Neural-network predictions for known or invented materials.

With ML-r2SCAN+rVV10, we obtain for KGd₂YO₄I₂ (space group P4/mmm, #123) (calculated at 300 K) a percentage share of four-phonon interactions in the scattering of heat-conducting phonons of 16.
With ML-r2SCAN+rVV10, we obtain for Bi2ZnS4 (space group C2/m) (at 300 K) a percentage share of four-phonon interactions in the scattering of heat-conducting phonons of 13.
With ML-r2SCAN+rVV10, we obtain for antifluorite sodium telluride (calculated at 300 K) a percentage share of four-phonon interactions in the scattering of heat-conducting phonons of 13.
Calculations on Li₅GaF₈ (space group Cmmm, #65) (calculated at 300 K) with ML-DFT (r2SCAN) yield a percentage share of four-phonon interactions in the scattering of heat-conducting phonons of 14.